Estimates for ideal, clean interfaces

| Crystal | Method | Remark | Work of separation [J/m²] |
|---|---|---|---|
| tetragonal Ni3P(110)/cubic YH2(110) | ML-r2SCAN+rVV10 | - | 2.15 |
| P21/m TaSe3(001) on Pnma La2TiO5(100) | ML-r2SCAN+rVV10 | this method failed a lab check: work of separation | 0.67 |
| orthorhombic Nb5B6(010)/hexagonal NbB2(0001) | ML-r2SCAN+rVV10 | - | 5.06 |
| cubic LaCd(111)/bcc V(110) | ML-r2SCAN+rVV10 | - | 2.64 |
| hexagonal LaSeF(10-10)/tetragonal PbClF(001) | ML-r2SCAN+rVV10 | - | 0.53 |
| Cmcm ZrGe2(001) on P42/mnm Ti2N(110) | ML-r2SCAN+rVV10 | - | 3.68 |
| tetragonal MoO2(101)/rhombohedral KDyS2(10-14) | ML-r2SCAN+rVV10 | this method failed a lab check: work of separation | 0.99 |
| fcc Al(110)/cubic YMg(100) | ML-r2SCAN+rVV10 | - | 2.17 |
| P63/mmc Cd(10-10) on Fddd RuAl2(111) | ML-r2SCAN+rVV10 | this method failed a lab check: work of separation | 1.93 |
| scheelite-type ZrGeO4(001)/rhombohedral SrZrN2(10-14) | ML-r2SCAN+rVV10 | - | 1.88 |
| Cmcm ZrSi2(010) on P42/mnm Ti2N(110) | ML-r2SCAN+rVV10 | - | 4.23 |
| bcc Nb(110)/tetragonal Nb5Te4(100) | ML-r2SCAN+rVV10 | - | 1.43 |
| hcp Os(0001)/tetragonal Bi2O2Te(112) | ML-r2SCAN+rVV10 | this method failed a lab check: work of separation | 1.87 |
| cubic Rb2Te(110)/tetragonal Bi2O2Se(103) | ML-r2SCAN+rVV10 | - | 0.54 |
| hexagonal Pr(0001)/cubic RuAl(111) | ML-r2SCAN+rVV10 | - | 4.1 |
| hexagonal Zr5Si3(10-10)/hexagonal Hf5Al3N(10-10) | ML-r2SCAN+rVV10 | - | 4.28 |